Formula, Functional, Remark, Interface separation energy [J/m²]
film of Na(110) on Y₂Si₂O₇(111), ML-r²SCAN+rVV10, this method failed a lab check, 0.5
Hf(0001) on Mg2SiO4(100) (olivine structure), ML-r²SCAN+rVV10, this method failed a lab check, 1.4
TiN(001) on YTaO4(010) (M′-fergusonite structure), ML-r²SCAN+rVV10, this method failed a lab check, 0.8
film of CuAu(101) on Li₂SiO₃(100), ML-r²SCAN+rVV10, this method failed a lab check, 0.5
film of AgMg(110) on ZnF₂(100), ML-r²SCAN+rVV10, this method failed a lab check, 1.3
Cu(001) on N-ended Ti3AlN(001) (antiperovskite structure), ML-r²SCAN+rVV10, this method failed a lab check, 2.9
film of CuZn(110) on LiF(110), ML-r²SCAN+rVV10, this method failed a lab check, 0.5
Cu(111) on BaSO4(001) (baryte structure), ML-r²SCAN+rVV10, this method failed a lab check, 0.4
film of Mg(0001) on LaInO₃(001), ML-r²SCAN+rVV10, this method failed a lab check, 1.8
Pt(111) on LiNbO3(11−20) (lithium niobate structure), ML-r²SCAN+rVV10, this method failed a lab check, 1.1
Be(0001) on ZrC(110) (rock salt structure), ML-r²SCAN+rVV10, this method failed a lab check, 3.8
film of V(110) on PbWO₄(101), ML-r²SCAN+rVV10, this method failed a lab check, 1.9